ML-r2SCAN+rVV10 predicts that the (11-2) surface of Sn4Se3S5 (space group No. 8) (from the bulk band edges) has an ionization energy of 6.38 eV.

ML-HSE06 gives the (001) surface of CdAl2SiSb4 (space group No. 121) (from the bulk band edges) an ionization energy of 5.06 eV.

ML-HSE06 gives the (01-12) surface of SrZr(BO3)2 (space group No. 167) (from the bulk band edges) an ionization energy of 8.29 eV.

ML-HSE06 gives the (11-22) surface of KLiPdF6 (space group No. 149) (from the bulk band edges) an ionization energy of 9.94 eV.

ML-r2SCAN+U gives the (041) surface of Na2AgCr2O8 (space group No. 12) (from the bulk band edges) an ionization energy of 6.88 eV.

ML-r2SCAN gives the (10-13) surface of Ga12O17 (space group No. 194) (from the bulk band edges) an ionization energy of 6.68 eV.

ML-r2SCAN+rVV10 predicts that the (21-31) surface of AuIrSe2 (space group R-3m) (from the bulk band edges) has an ionization energy of 5.50 eV.

ML-HSE06 predicts that the (001) surface of Al2Si2O7 (space group No. 15) (from the bulk band edges) has an ionization energy of 8.69 eV.